Estimated by a model fitted to DFT

formula & system & method & pairing energy (($\mathrm{C_{Zn}}$-$\mathrm{In_{Zn}}$)$^{+3}$ formed from $\mathrm{C_{Zn}}^{+2}$ + $\mathrm{In_{Zn}}^{+1}$, energy cost of separating the pair) [eV] \\
\hline
ZnSe (zinc(II) selenide) & ($\mathrm{In_{Zn}}$ + $\mathrm{C_{Zn}}$) complex & ML-predicted HSE06 & -0.47 \\